- KGe(CO3)F (space group P-6c2): ML-r2SCAN meta-GGA F_vib(50 K) 80.6 meV/atom
- FrNbCl6 (space group P1): ML-r2SCAN meta-GGA bandgap (r2SCAN, SOC not included) 2.56 eV
- C10H8Cl2CdN2 (space group C2/c): ML-r2SCAN+rVV10 shifted to the HSE06 gap direct optical absorption onset E_onset at 10 μm⁻¹ 4.27 eV
- RhNb8Mo3O32 (space group P1): ML-r2SCAN with spin–orbit coupling coefficient α of the linear-in-k spin splitting in the conduction band 0.0862 eV Å
- HfCu2Zn (space group Fm-3m, no. 225): ML-r2SCAN meta-GGA reflectivity at 633 nm 52.4 %
- Ca2LaAl3O8 (space group P-6m2, no. 187): ML-r2SCAN+U lower limit of lattice thermal conductivity 1.49 W/(m K)
- EuRh3Se6 (space group Cmmm, no. 65): ML-r2SCAN meta-GGA Debye temperature ΘD based on the mean phonon frequency ⟨ω⟩ 304 K
- VPd2Pt (space group P4/mmm, no. 123): ML-r2SCAN meta-GGA elastic modulus 229 GPa